A fitted model's guesses for known or invented materials (not simulated directly)

| Formula | Space group | System | Theory | Remark | Result |
|---|---|---|---|---|---|
| In6AsSb5 | C2 | (111) surface | ML-r2SCAN | - | surface energy σ 0.48 J m⁻² |
| CdTe | F-43m | promethium atom occupying a cadmium lattice site (Pm_Cd) | ML-HSE06 | further charges may be stable; 4f levels left out | (0/+1) defect level above the top of the valence band 1.59 eV |
| interface of Al₀.₁₂₅Ga₀.₈₇₅Sb with In₀.₅₆₂₅Ga₀.₄₃₇₅As₀.₁₈₇₅Sb₀.₈₁₂₅, coherently strained to (001)-oriented GaSb | - | - | ML-HSE06 with spin–orbit coupling | this method failed a lab check | band offset VBM(Al₀.₁₂₅Ga₀.₈₇₅Sb) − VBM(In₀.₅₆₂₅Ga₀.₄₃₇₅As₀.₁₈₇₅Sb₀.₈₁₂₅) -0.10 eV |
| Ba₅UMn₁₀C₁₂O₄₂ | P2₁/c | - | ML-HSE06 | - | predicted E_gap 3.07 eV |